## Ga3MnCa2 in Cm
ML-r2SCAN meta-GGA results
universal elastic anisotropy index: 0.4

## ScCaP2 in P4/mmm
ML-r2SCAN meta-GGA results
universal elastic anisotropy index: 1.3

## ZnFe2Ti3 in P4/mmm
ML-r2SCAN meta-GGA results
universal elastic anisotropy index: 0.22

## Zr2PtMg3 in P63/mmc
ML-r2SCAN meta-GGA results
universal elastic anisotropy index: 0.08

## B10H10O2Cu2Rh2 in P-1
ML-r2SCAN+rVV10 results
universal elastic anisotropy index: 4

## PdNb4Zr3 in Pnma
ML-r2SCAN meta-GGA results
universal elastic anisotropy index: 0.3

## Ga2Fe3Sc3Si in P-62m
ML-r2SCAN meta-GGA results
universal elastic anisotropy index: 0.8

## Rh8ZnAl2 in P-1
ML-r2SCAN meta-GGA results
universal elastic anisotropy index: 0.6

## CaRb2O2 in P21/c
ML-r2SCAN meta-GGA results
universal elastic anisotropy index: 1.3

## Mg13La in Fm-3c
ML-r2SCAN meta-GGA results
universal elastic anisotropy index: 0.16

## MgZn2Cd3AgIr2 in Imma
ML-r2SCAN meta-GGA results
universal elastic anisotropy index: 0.9

## Ga3Rh4Y in R-3m
ML-r2SCAN meta-GGA results
universal elastic anisotropy index: 0.5

## InCuYb in P63/mmc
ML-r2SCAN meta-GGA results
universal elastic anisotropy index: 0.8

## Pt4RuIr3Ni in Pmma
ML-r2SCAN meta-GGA results
universal elastic anisotropy index: 0.23

## InGa6Bi2Au7 in Pnma
ML-r2SCAN meta-GGA results
universal elastic anisotropy index: 1.2

## HfSc4SeS2 in P2/m
ML-r2SCAN meta-GGA results
universal elastic anisotropy index: 0.8